Machine-learned estimates follow: all values approximate what the named method would give, and none is a calculation or measurement. Some random noise has been added.

In the case of the Ce (001)/C40-type TaSi2 (10-11) junction incorporating an amount of B equivalent to 1.10 ML (remark: not checked against measurements), the relaxed separation work from surrogate DFT-r2SCAN is 2.8 J/m².
For Mo on C's site next to interstitial Na in C (Fd-3m), we find the surrogate DFT-HSE06 binding energy E_b (neutral pair from neutral constituents, energy released on pairing) to be about 4.18 eV.
For S at an interstitial site trapped by the As4V cluster in Si (remark: all defects neutral), the interstitial-to-cluster binding energy at the surrogate DFT-HSE06 level of theory is 1.02 eV.
For reference, the surrogate DFT-r2SCAN segregation energy (final minus initial energy as the dopant leaves the semiconductor interior for the best interface site) for a single O interstitial at the interface of Si (100) with an overlayer of a-Ta0.9Nb0.1O2.5 (remark: an idealized interface; a learned potential made the glass) is -1.2 eV.
The surrogate DFT-HSE06 number for the binding energy (positive if they attract) (between neutral defects) of the Sb-Cu pair (Sb_S–Cu_Mo) in 2H-molybdenum(IV) sulfide (P6_3/mmc, hexagonal) is 0.7 eV.
When a layer of Pb (111) on a substrate of molybdenum disilicide-type MoSi2 (001) with 13.7 atoms/nm² of N sandwiched between them (remark: this method has passed no lab check, and failed one on pairs that react) is treated with surrogate r²SCAN+rVV10, the relaxed work of adhesion is 1.0 J/m².
Here the work of separation (relaxed separated slabs minus the joined interface, per unit area, with the impurity on its preferred side) for a film of Tl (0001) on Zr-terminated 211 MAX-type Zr2SnC (0001) with 8.7 H atoms per square nanometre at the interface (remark: this method has passed no lab check, and failed one on pairs that react) is given by surrogate r²SCAN+rVV10 as about 1.1 J/m².
Estimated overall cluster binding energy (all species neutral, positive when more stable than the fully separated parts) for a cluster of one Te and one Ge substituted next to a vacancy in Si (surrogate DFT-HSE06): 3.50 eV.
The surrogate DFT-HSE06 functional places the complex binding energy for neutral pair from neutral constituents (energy cost of separating the pair) for Cl on Se's site next to Si on Se's site in zinc-blende ZnSe (F-43m) at 2.1 eV.
We report the surrogate DFT-r2SCAN relaxed interfacial work of separation for RuAl (110)/ζ-Fe2N-type Mo2C (111) with Mg at an areal density of 10.9 nm^-2 between film and substrate (remark: not checked against measurements) as 2.3 J/m².
In the surrogate DFT-r2SCAN description of the Au_i defect where ZrGe (FeB type) meets SiGe (100) (remark: an idealized interface), the interfacial dopant segregation energy is about -2.59 eV.
Question: For Ta on Ge's site next to interstitial Ag in rutile GeO2 (P42/mnm), what is the binding energy (neutral pair from neutral constituents, positive if bound) in surrogate DFT-HSE06? Answer: 0.2 eV.
